Please note that all values here are machine-learned estimates of the indicated method's results, not actual calculations or measurements. Some random noise has been added.

Note that the ML-r2SCAN energy of segregation (dopant at the optimal interface site minus dopant in the semiconductor) for the Sc_i defect placed at the Cr-on-Si(111) interface (remark: an idealized interface) is -2.4 eV.
Question: For As at a site normally held by Si at the boundary between Si(111) and a film of NbPt2 (remark: an idealized interface), what is the interface segregation energy (referenced to the dopant inside the semiconductor, negative if the best interface site attracts it) in ML-r2SCAN? Answer: -1.1 eV.
ML-r2SCAN predicts the minimum segregation energy (interface minus semiconductor interior, at the most favourable site) for the Ta5Si3/Si(111) heterointerface hosting the Au_i defect (remark: an idealized interface) to be about -2.1 eV.
The table lists the ML-r2SCAN segregation energy (negative when the best interface site is more stable than a site inside the semiconductor) for an interstitial Mn atom at the boundary between SiGe(100) and a film of ScSi (CrB type) (remark: an idealized interface) as about -2.7 eV.
The segregation energy per atom (most stable interface position minus a position inside the semiconductor) for Mg at a site normally held by Ge sitting between the Ni3Si film and the Ge(111) surface (remark: an idealized interface), according to ML-r2SCAN, is -1.6 eV.
Here the bulk-to-interface segregation energy for an extra Zn atom between lattice sites at the interface of amorphous Al0.6Nd0.4O1.5 on Si(100) (remark: an idealized interface; a learned potential made the glass) is given by ML-r2SCAN as -0.21 eV.
Result for Ge substituting for Si at the interface of Pt (fcc) on Si(111) (remark: an idealized interface), ML-r2SCAN level, bulk-to-interface transfer energy (dopant energy at the best interface site minus that in the semiconductor): -0.2 eV.
The ML-r2SCAN number for the segregation energy of Zn at an interstitial site at the junction of Pd (fcc) and Si(110) (remark: an idealized interface) is -1.91 eV.
For an extra vanadium atom between lattice sites at the junction of HfRu and Si(110) (remark: an idealized interface), the interfacial segregation energy (energy at the preferred interface site, taking the semiconductor interior as zero) expected from ML-r2SCAN is -2.9 eV.
ML-r2SCAN | the Eu/SiGe(100) heterointerface hosting interstitial H (remark: an idealized interface) | segregation energy (minimum dopant energy over interface sites minus its energy within the semiconductor) | about -3.1 eV
The ML-r2SCAN value of the interfacial segregation energy (energy at the preferred interface site, taking the semiconductor interior as zero) for the amorphous HfSiO4/Si(100) interface with interstitial H (remark: an idealized interface; a learned potential made the glass) is 0.3 eV.
System: a single Te atom replacing Si sitting between the Al film and the SiGe(100) surface (remark: an idealized interface); functional: ML-r2SCAN; energy of segregation (dopant at the optimal interface site minus dopant in the semiconductor): about -1.0 eV.
